We used a machine-learned model to estimate what the named method would give for every value below; these are not calculations or measurements. Some random noise has been added.

For the defect in germanium made by adding Nb at an interstitial site to a vacancy with one Se on neighbouring lattice sites (remark: all defects neutral), the ML-predicted HSE06 binding energy of the added interstitial is 2.6 eV.
Note that the ML-predicted HSE06 overall binding energy for a monovacancy with one Zn and two S substituted in its first shell in germanium (remark: all defects neutral) is about 5.7 eV.
Using ML-predicted HSE06, we find that the total binding energy (neutral cluster relative to all its separate neutral parts, positive if bound) for a vacancy decorated with one Mg and two Te on adjacent substitutional sites in Ge is 6.4 eV.
The ML-predicted HSE06 functional places the full dissociation energy (cost of separating the cluster into a vacancy and individual dopants, all neutral) for a cluster of three S and one N substituted next to a vacancy in germanium at 8.20 eV.
For a single Sc interstitial added to a vacancy with four As on neighbouring lattice sites in Si, ML-predicted HSE06 gives the capture energy (drop in energy on adding one neutral interstitial to the neutral cluster) as 2.7 eV.
If ML-predicted HSE06 is used for the first-neighbour pair formed by substitutional Cu on the Ge site and interstitial Zr in SiGe (F-43m), the resulting pair binding strength (energy by which the neutral pair lies below its separate neutral constituents) is 2.5 eV.
Density functional theory with ML-predicted HSE06 puts the neutral binding energy (referenced to the two isolated neutral defects, positive if pairing is favoured) for a single Mo interstitial and a single Co interstitial side by side in germanium at 0.76 eV.
Based on ML-predicted HSE06, the neutral-pair binding energy (positive when the pair is more stable than its separate neutral parts) for Ta at an interstitial site in the first coordination shell of substitutional Ga in Ge is estimated at about 1.2 eV.
Estimated binding energy of the added interstitial for a monovacancy with four Sn substituted in its first shell in silicon after capturing the F interstitial (remark: all defects neutral) (ML-predicted HSE06): about 1.35 eV.
For the product of an extra Li atom between lattice sites falling into the Si monovacancy in SiGe (F-43m) (remark: all defects neutral), the pair binding energy expected from ML-predicted HSE06 is 1.9 eV.
The short answer is that the ML-predicted HSE06 interstitial detachment energy (cost of moving the added interstitial far from the cluster, all species neutral) for the Mo_i defect added to the S4V complex in Ge (Fd-3m) is about 2.3 eV.
The ML-predicted HSE06 number for the neutral binding energy (referenced to the two isolated neutral defects, positive if pairing is favoured) of a single vanadium interstitial and a single O atom replacing Si in adjacent positions in the silicon lattice is 2.5 eV.
